Estimates from a network trained on simulations for real and hypothetical materials (not calculations):

Calculations on a P-3m1 Tm$_{2}$O$_{2}$S(0001)/I-42d CuAlTe$_{2}$(001) heterostructure with ML-r²SCAN+rVV10 with HSE06 band edges (remark: 4f levels left out) yield a valence offset (film less substrate) of -0.10 eV.